Estimates for ideal, clean interfaces

estimated r2SCAN+rVV10 gives Pm-3m NdB6(111) on P-3m1 Mg3Nb6O11(0001) (remark: this method failed a lab check: work of separation) a work of separation of 1.47 J/m².
estimated r2SCAN+rVV10 gives P63/mmc PtSn(10-11) on P63/mmc Hf(10-10) a work of separation of 4.01 J/m².